ML-r²SCAN+rVV10 and r²SCAN gives LiHo2CuSe4 (space group P1) a hole polaron binding of 39 meV.
ML-r²SCAN+rVV10 and r²SCAN gives TaYS$_{4}$ (space group P-1) a hole polaron binding of 58 meV.
ML-r²SCAN gives LiLaO2 (space group P21/c) a hole polaron binding of 278 meV.
ML-r²SCAN+rVV10 and r²SCAN gives C$_{4}$H$_{5}$KO$_{2}$ (space group C2/c) a hole polaron binding of 212 meV.
ML-r²SCAN+rVV10 and r²SCAN predicts that TmRbS$_{2}$ (space group R-3m) has a hole polaron binding of 81 meV.
ML-r²SCAN+rVV10 and r²SCAN gives AgGaGeTe4 (space group I-4) a hole polaron binding of 5.0 meV.
ML-r²SCAN gives Al$_{2}$YLaO$_{6}$ (space group Pmc2$_{1}$) a hole polaron binding of 321 meV.
ML-r²SCAN+rVV10 and r²SCAN predicts that Mg$_{2}$SrAs$_{2}$ (space group P-3m1) has a hole polaron binding of 27.8 meV.
ML-r²SCAN gives Sr4Hf3Pt2O14 (space group Fddd) a hole polaron binding of 252 meV.
ML-r²SCAN+rVV10 and r²SCAN gives TlScTe2 (space group R-3m) a hole polaron binding of 12.4 meV.
ML-r²SCAN predicts that Ga5As3Se3 (space group Pmm2) has a hole polaron binding of 16.8 meV.
ML-r²SCAN+rVV10 and r²SCAN gives CaKSi$_{2}$SbAs$_{2}$ (space group P2$_{1}$) a hole polaron binding of 17.1 meV.
ML-r²SCAN+rVV10 and r²SCAN predicts that GaLiNaBaCl$_{7}$ (space group P-1) has a hole polaron binding of 217 meV.
ML-r²SCAN+rVV10 and r²SCAN gives HgCa$_{2}$K$_{3}$Br$_{9}$ (space group P2$_{1}$/c) a hole polaron binding of 148 meV.
ML-r²SCAN predicts that Zn$_{2}$SiS$_{4}$ (space group Pnma) has a hole polaron binding of 61 meV.
ML-r²SCAN gives SrBeOSe (space group P63mc) a hole polaron binding of 102 meV.
ML-r²SCAN+rVV10 and r²SCAN predicts that SrLaNaTe2Se (space group Cmcm) has a hole polaron binding of 43 meV.
ML-r²SCAN+rVV10 and r²SCAN predicts that Sn$_{2}$RbCsTe$_{6}$ (space group Cc) has a hole polaron binding of 21.1 meV.
ML-r²SCAN predicts that UAgBa$_{3}$S$_{6}$ (space group R-3c) has a hole polaron binding of 145 meV.
ML-r²SCAN gives InKSe$_{2}$ (space group Pbca) a hole polaron binding of 60 meV.
ML-r²SCAN+rVV10 and r²SCAN gives TiGeSe$_{3}$ (space group R-3) a hole polaron binding of 15.9 meV.
ML-r²SCAN predicts that Cd2SnSiP4 (space group I-4) has a hole polaron binding of 10.6 meV.
ML-r²SCAN+rVV10 and r²SCAN predicts that MgSiSn$_{2}$As$_{4}$ (space group I-4) has a hole polaron binding of 4.8 meV.
ML-r²SCAN gives InBaAsO (space group P6$_{3}$mc) a hole polaron binding of 36 meV.